Estimates for ideal, clean interfaces

P3121 GeO2(10-10) on I4/mmm KAgO(101) by surrogate r2SCAN+rVV10 => work of separation 1.03 J/m²